Machine-learning estimates, not calculations

P6$_3$/mmc Ti$_3$SiC$_2$(0001) on Pm-3n Nb$_3$Ge(100); surrogate r2SCAN+rVV10; work of separation (WoS): 4.8 J m⁻²
P6$_3$/mmc Ti(0001) on Cmcm VB(111); surrogate r2SCAN+rVV10; work of separation (WoS): 5.32 J m⁻²
P6/mmm YbSi$_2$(11-20) on I4/mcm Hf$_2$Si(211); surrogate r2SCAN+rVV10; work of separation (WoS): 2.66 J m⁻²
P-3m1 Tm$_2$O$_2$S(0001) on I-4 BPO$_4$(100); surrogate r2SCAN+rVV10; work of separation (WoS): 0.72 J m⁻²
Fd-3m Lu2Sn2O7(110) on F-43m InAs(110); surrogate r2SCAN+rVV10; work of separation (WoS): 0.8 J m⁻²
Pb(001)/ZrC(001) (rock salt structure) interface; surrogate r2SCAN+rVV10 (remark: this method has passed no lab check, and failed one on pairs that react); interfacial cleavage energy: 1.02 J m⁻²
Cmcm CaAg(001) on Fm-3m KH(110); surrogate r2SCAN+rVV10 (remark: this method failed a lab check: work of separation); work of separation (WoS): 0.84 J m⁻²
I4/mcm Zr$_2$Ni(110) on I4/mmm MoSi$_2$(110); surrogate r2SCAN+rVV10; work of separation (WoS): 3.83 J m⁻²
Fm-3m Ir$_2$P(110) on Pnma PtSi(101); surrogate r2SCAN+rVV10; work of separation (WoS): 3.47 J m⁻²
Pm-3m BaNbO$_3$(111) on R-3m Sb(0001); surrogate r2SCAN+rVV10; work of separation (WoS): 1.48 J m⁻²
Pa-3 PtAs2(110) on I-42d CuAlTe2(110); surrogate r2SCAN+rVV10; work of separation (WoS): 1.31 J m⁻²
Fm-3m PtIn$_2$(111) on P4/mmm CuAu(110); surrogate r2SCAN+rVV10; work of separation (WoS): 2.02 J m⁻²
R-3m RbTbSe$_2$(0001) on P6$_3$/mmc SrCuAs(11-20); surrogate r2SCAN+rVV10; work of separation (WoS): 0.47 J m⁻²
I-4 Cu$_2$ZnSnS$_4$(100) on Cmc2$_1$ K$_2$Se$_3$(010); surrogate r2SCAN+rVV10; work of separation (WoS): 0.55 J m⁻²
Pa-3 CoS$_2$(100) on Pm-3m LaCd(100); surrogate r2SCAN+rVV10; work of separation (WoS): 5.17 J m⁻²
Pm-3m BaMoO3(111) on Pm-3m ScPd3(111); surrogate r2SCAN+rVV10; work of separation (WoS): 3.36 J m⁻²